Estimated by a model fitted to DFT

wurtzite ZnO, single Cr interstitial adjacent to Si on the Zn sublattice by surrogate HSE06 => binding energy for Si_Zn(+2) + Cr_i(+1) → Si_Zn–Cr_i(+3) -0.95 eV